Task: estimate the ML-r²SCAN with HSE06 band edges result for Sc2Pt on c-BN(001) (remark: this method failed a lab check).
Answer: n-type SBH 3.4 eV

Task: estimate the ML-r²SCAN+rVV10 result for a neutral vacancy on the S sublattice in FrCr$_5$S$_8$ (No. 12) (in the sulfur-rich limit).
Answer: E$_{form}$ 3.2 eV

Task: estimate the ML-DFT (r2SCAN) result for Ti6Y7Al17 (Fm-3m).
Answer: estimated band gap 0.0 eV

Q: What does an ML model of the study of a defect (r²SCAN, against HSE06's band edges) give for Cu-site Ni in KCuS$_4$ (No. 15) (remark: further charges may be stable)?
A: The defect formation energy E$_f$ (E$_F$ at midgap, most favorable chemical potentials) is 0.7 eV.

Task: estimate the ML-r²SCAN+rVV10 result for monolayer MoS2 on Rh(100).
Answer: unrelaxed separation energy per unit area 1.9 J m-2

Q: What does ML-DFT (r2SCAN) give for a neutral vacancy on the Ni sublattice in Ni$_2$C (No. 58) (in the nickel-rich limit)?
A: The E$_{form}$ is 1.4 eV.

Task: estimate the ML-r²SCAN+rVV10 result for amorphous Sb30P11Te59 (remark: a learned potential made the glass).
Answer: energy of formation 0.0 eV/atom

Task: estimate the ML-DFT (r2SCAN) result for the (211) Eu$_2$Ge$_2$O$_7$ surface (No. 227).
Answer: ionization energy 5.5 eV

Q: What does ML-PBEsol+SOC give for BaAuPd$_3$ (No. 107)?
A: The bulk resistivity at room temperature is 22 μΩ-cm.

Q: What does ML-DFT (r2SCAN) give for Au$_2$TlSb$_2$ (No. 12)?
A: The Drude plasma energy ħΩ_p is 5.1 eV.

Task: estimate the ML-DFT (r2SCAN) result for MnRhMoSe$_4$ (No. 1).
Answer: estimated band gap 0.0 eV

Task: estimate the ML-r²SCAN+rVV10 with HSE06 band edges result for Ba-site La in Ba$_2$BiInSe$_5$ (No. 36) (remark: further charges may be stable).
Answer: (+/0) charge transition level above the VBM 1.8 eV

Task: estimate the ML-DFT (r2SCAN) result for SrMnNi$_3$ (No. 107).
Answer: Drude plasma energy ħΩ_p 3.3 eV

Q: What does ML-DFT (r2SCAN) give for VH$_2$ deposited on β-Ga$_2$O$_3$(-201)?
A: The areal energy density of the interface is 0.3 J m-2.

Q: What does ML-DFT (r2SCAN) give for WNiCu$_2$ (No. 6)?
A: The Drude plasma energy ħΩ_p is 4.7 eV.

Task: estimate the ML-DFT (r2SCAN) result for V$_{12}$Ag (No. 166).
Answer: Drude plasma energy ħΩ_p 2.2 eV

Q: What does ML-r²SCAN+rVV10 with HSE06 band edges give for monolayer WSe2 on TiC(100) (remark: this method failed a lab check)?
A: The n-type SBH is 1.0 eV.

Task: estimate the ML-DFT (r2SCAN) result for HfRh2Au (P4/mmm).
Answer: estimated band gap 0.0 eV

Q: What does ML-DFT (r2SCAN) give for the (103) GdPt$_2$Si$_2$ surface (No. 139)?
A: The electron work function is 4.2 eV.

Q: What does ML-r²SCAN+rVV10 give for Im-3m Fe(100) on Fddd TiSi2(001), fit 2 (remark: this method failed a lab check)?
A: The work of separation (WoS) is 4.0 J m-2.

Q: What does ML-r²SCAN and r²SCAN+rVV10 give for PdAlGeIrTe2 (P21/c)?
A: The high-frequency dielectric constant is 18.

Q: What does ML-r²SCAN+rVV10 give for germanium disulfide (No. 160) (temperature: 300)?
A: The isotope-pure κ$_{ph}$ at T = 300 K, averaged over directions (BTE, r2SCAN) is 11 W/m-K.

Task: estimate the ML-r²SCAN+rVV10 result for a-Ni$_{0.71}$H$_{0.29}$ (mass density 2.707 g cm⁻³) (remark: a learned potential made the glass).
Answer: energy of formation 0.3 eV/atom

Task: estimate the ML-r²SCAN+rVV10 result for AlIn$_3$GaB$_3$As$_8$ (No. 121).
Answer: shear modulus μ 51 GPa